Estimated by a model fitted to DFT

We ran ML-predicted HSE06 hybrid DFT on Ruᵢ diffusion in SiC [#216] (3C, 4+ charge state) and found that its migration barrier is 3.44 eV.
We ran ML-HSE06 hybrid DFT on Siᵢ diffusion in ZrO₂ [#137] (tetragonal, 2- charge state) and found that its migration barrier is 1.27 eV.